Read every value below as a machine-learned estimate of what the stated method would give, not as a calculation or measurement. Some random noise has been added.

The value we adopt for the ML-predicted HSE06 defect binding energy (pair and separate parts all uncharged, positive means bound) of one vanadium atom in an interstitial position in the first coordination shell of interstitial Cu in α-Al2O3 is -0.28 eV.
What does ML-predicted HSE06 give for the complex binding energy (sum of the two neutral formation energies minus that of the neutral pair) of germanium with the Co_i defect sitting right next to the Al-on-Ge substitution? about 0.8 eV.
For the 1NN complex of one Mo atom in place of a host Si atom with a substitutional Li atom in Si (Fd-3m), the neutral-pair binding energy (positive when the pair is more stable than its separate neutral parts) at the ML-predicted HSE06 level of theory is 2.3 eV.
Q: What is the ML-predicted HSE06 neutral binding energy (referenced to the two isolated neutral defects, positive if pairing is favoured) for one S atom in an interstitial position as a nearest neighbour of the Zn interstitial in ZrSiO4? A: about 3.4 eV.
Modelling Pb(001) on WSi2(110) (molybdenum disilicide structure) with 5.0 Cl atoms per square nanometre where the two meet (remark: this method has passed no lab check, and failed one on pairs that react) with ML-predicted r2SCAN+rVV10, one finds that the work of separation (relaxed, with the impurity staying on whichever surface gives the lower energy) is 0.63 J/m2.
For an extra Sc atom between lattice sites at the SrGe (relaxed from COD 2311053)/Si(110) interface (remark: an idealized interface), we find the ML-predicted r2SCAN segregation energy (negative when the best interface site is more stable than a site inside the semiconductor) to be -1.8 eV.
When the ScIr (relaxed from COD 1537629)/Si(110) heterointerface hosting an interstitial Ru atom (remark: an idealized interface) is treated with ML-predicted r2SCAN, the interface segregation energy is -2.1 eV.
The interface segregation energy that ML-predicted r2SCAN assigns to the F interstitial at the buried interface of Ti3Rh5 (relaxed from COD 1523696)-covered SiGe(110) (remark: an idealized interface) is about -1.4 eV.
The value we adopt for the ML-predicted HSE06 incremental interstitial binding energy of a vacancy with four Zn on neighbouring lattice sites in silicon with the Nb interstitial attached (remark: all defects neutral) is 2.2 eV.
The relaxed adhesion energy (work per area to split the interface, minimized over which surface keeps the impurity) obtained with ML-predicted r2SCAN for Rh(111) bonded to baddeleyite-type ZrO2(-111) with 3/4 ML of Cl in between (remark: not checked against measurements) is 0.2 J/m2.
For a system consisting of Bi(0001) deposited over 8.3 atoms of Cl per square nanometre on A-type sesquioxide-type La2O3(0001) (remark: this method failed a lab check: a work of adhesion's change between two substrates), the ML-predicted r2SCAN+rVV10 interfacial work of separation is 0.6 J/m2.
For a system consisting of the interface between Ir(001) and IrO2(110) (rutile structure) containing 11.3 C atoms per square nanometre (remark: not checked against measurements), the ML-predicted r2SCAN interfacial work of separation is about 2.2 J/m².
The ML-predicted r2SCAN number for the relaxed separation work (lower of the values for leaving the impurity on the film or on the substrate) of the Ag(001)-on-W2C(111) (ζ-Fe2N structure) interface carrying 11.2 C atoms per square nanometre (remark: not checked against measurements) is about 0.9 J/m².
ML-predicted HSE06 defect-pair binding energy (all species neutral, positive for attraction) for a complex of Mn substituting for Si and In on the Si sublattice at nearest-neighbour separation in Si (Fd-3m): 0.54 eV.
Here the work of separation after relaxation for a film of Pt(111) on YF3(010) (β-YF3 structure) with O at a dose of 9.9e14 cm^-2 at the interface (remark: not checked against measurements) is given by ML-predicted r2SCAN as about 0.1 J/m2.
What does ML-predicted HSE06 give for the binding energy (drop in energy from two distant neutral defects to one neutral pair) of the Hf_Ge substitutional defect as a nearest neighbour of the P-on-Ge substitution in germanium? 1.4 eV.
